Learned estimates of DFT results for real and hypothetical materials (not calculations):

## Pb2Pd2Sr (space group C2/m, No. 12)
ML-r²SCAN results
dip position in the reflection spectrum: 454 nm

## MnMgSrTe3 (space group P2, No. 3), at T = 300 K
ML-r²SCAN+rVV10 results
median group speed of heat-conducting phonon modes: 1.5 km s⁻¹